Estimates for ideal, clean interfaces

formula & method & remark & work of separation [J/m²] \\
\hline
cubic CoSi(100)/cubic ZrRh₃(100) interface & estimated r2SCAN+rVV10 & - & 4.26 \\
trigonal HfTe₂(0001)/cubic Tl₂PtCl₆(111) interface & estimated r2SCAN+rVV10 & this method failed a lab check: work of separation & 0.29 \\
MgCu2-type ScNi₂(100)/tetragonal MoSi₂(001) interface & estimated r2SCAN+rVV10 & - & 3.85 \\
La(111)/Y-ended YB₂(11−21) interface & estimated r2SCAN+rVV10 & this method has passed no lab check, and failed one on pairs that react & 1.83 \\
P6/mmm ZrB2(10-11) on P2/c MgWO4(010) & estimated r2SCAN+rVV10 & this method failed a lab check: work of separation & 0.99 \\
body-centered cubic Na(110)/cubic YB₁₂(100) interface & estimated r2SCAN+rVV10 & - & 1.37 \\
Pnnm RuP2(101) on I-42d AgGaS2(101) & estimated r2SCAN+rVV10 & - & 1.24 \\
cubic perovskite SrMnO₃(100)/cubic MgSe(100) interface & estimated r2SCAN+rVV10 & - & 1.83 \\
hexagonal Yb₃Si₅(10-11)/cubic Mo₃Ga(110) interface & estimated r2SCAN+rVV10 & - & 3.77 \\
cubic TiN(100)/orthorhombic FeP₂(101) interface & estimated r2SCAN+rVV10 & this method failed a lab check: work of separation & 1.67 \\
tetragonal TiAl(101)/tetragonal CoPt(001) interface & estimated r2SCAN+rVV10 & - & 5.14 \\
rhombohedral NaHoS₂(10-14)/B1 LiH(100) interface & estimated r2SCAN+rVV10 & - & 0.48 \\